{"compound": "NiPt5As", "space_group": "P4/mmm", "system": "interchange of one Ni atom and one Pt atom, charge: 0", "method": "ML-r²SCAN", "ΔE for site exchange of a nearby atom pair [eV]": 0.2}
{"compound": "La2Ti4In3Al", "space_group": "P-4m2", "system": "neutral Al vacancy, Al-rich", "method": "ML-r²SCAN", "defect formation enthalpy ΔHf [eV]": 2.4}
{"compound": "Ca3Sc3Ir2Pd", "space_group": "P-62m", "method": "ML-r²SCAN", "plasma energy ħω_p [eV]": 2.5}
{"compound": "AlHfTaOx glass (Al:Hf:Ta = 45:34:21)", "method": "ML-r2SCAN+rVV10", "remark": "a learned potential made the glass", "modulus of elasticity [GPa]": 139}
{"compound": "TiSi2Te8As6", "space_group": "Pm", "system": "(001) surface", "method": "ML-r2SCAN+rVV10", "electron work function [eV]": 4.7}
{"compound": "(10-12) LiSbS2 surface", "space_group": "P-3m1", "method": "ML-r2SCAN+rVV10", "ionization energy [eV]": 4.9}
{"compound": "LaSn3/β-Ga2O3(100) Schottky contact", "method": "ML-r²SCAN", "specific interface energy γi [J/m^2]": -1.6}
{"compound": "K2TiNi2Sb3O10", "space_group": "Cm", "method": "ML-r2SCAN+U", "electron effective mass m* [m₀]": 1.7}
{"compound": "Ti4Ru5Sn", "space_group": "P4/mmm", "method": "ML-r²SCAN", "estimated electronic band gap [eV]": 0.0}
{"compound": "Y0.7P0.3O1.8/monolayer MoSe2 stack", "method": "ML-r2SCAN with hybrid band edges", "remark": "a learned potential made the glass; this method failed a lab check", "conduction band discontinuity (Y0.7P0.3O1.8 relative to MoSe2) [eV]": 3.0}
{"compound": "BaAg2F4", "space_group": "I41/a", "method": "ML-HSE", "ε∞": 2.7}
{"compound": "amorphous Se oxynitride with 20% N", "method": "ML-HSE", "remark": "a learned potential made the glass", "estimated band gap including tail states [eV]": 3.4}